Surrogate-model predictions

formula	symmetry	system	method	remark	result
β-Si3N4	-	Hf_Si-In_Si complex	surrogate HSE06	shallow levels aren't counted	-2/-3 ionization level above the VBM 5.33 eV
zinc-blende InP	F-43m	complex of F on the P site and Sn replacing an In atom	ML-HSE06	-	reaction energy gain for F_P(0) + Sn_In(+1) + e⁻ → F_P–Sn_In(0) 0.82 eV
InGaZnO4	P2/m	K_In-Sb_In complex, an ordered alloy	ML-HSE06	-	binding energy (positive if they attract) (Fermi level at the valence band's top) -0.02 eV
La2O3	P-3m1	As_O bound to a nearest-neighbour O vacancy in charge state -1, hexagonal	surrogate HSE06	-	kinetic barrier to long-range diffusion 3.07 eV
zinc-blende GaP	-	substitutional silver on the gallium sublattice paired with selenium substituting for phosphorus	surrogate HSE06	shallow levels aren't counted	0/-1 level, VBM-referenced 0.47 eV
Al2O3	R-3c	Mn migration by the vacancy mechanism, corundum, on Al's site, paired with a vacancy of Al, charge +1	ML-predicted r2SCAN	-	migration energy 2.84 eV
wurtzite GaN	P63mc	Re-on-Ga substitution next to Y at a site normally held by Ga	surrogate HSE06	shallow levels aren't counted	+1/0 charge-state transition energy above the VBM 2.52 eV
B1 MgO	-	N at a site normally held by O immediately neighbouring the Li interstitial	estimated HSE06	shallow levels aren't counted	position of the +1/0 level above the VBM 1.84 eV
rock-salt TiC	-	Cl substituting C and migrating via a C vacancy	ML-estimated r2SCAN	-	migration barrier 3.85 eV
monoclinic ZrO2	-	C on Zr's site next to Si on O's site	surrogate HSE06	-	charge-conserving binding energy for C_Zr(0) + Si_O(+2) → C_Zr–Si_O(+2) 4.43 eV
4H-SiC	-	C_Si-Pt_C pair	ML-HSE06	-	binding energy (positive if they attract) (C_Si(0) + Pt_C(+2) → C_Si–Pt_C(+2)) 2.37 eV
In2O3	-	As substituting In and migrating via a In vacancy [-1], bixbyite	ML-predicted r2SCAN	-	diffusion barrier 2.62 eV
Y3Al5O12	-	interstitial Pd in charge state 0, garnet	ML-estimated r2SCAN	-	energy barrier for diffusion (excluding formation) 0.54 eV
hafnon (HfSiO4)	-	complex of Si at a Hf site and Zn on the Si site	estimated HSE06	-	binding energy associated with Si_Hf(0) + Zn_Si(-2) → Si_Hf–Zn_Si(-2) 0.84 eV
germanium	-	first-neighbour pair formed by Zn occupying one Ge site and the Be_i defect	ML-predicted HSE06	-	binding energy (positive if they attract) (Fermi level at the valence band's top) 1.58 eV
YF3	Pnma	Ta migration by the interstitial mechanism, orthorhombic, charge +2	estimated r2SCAN	-	migration energy 1.7 eV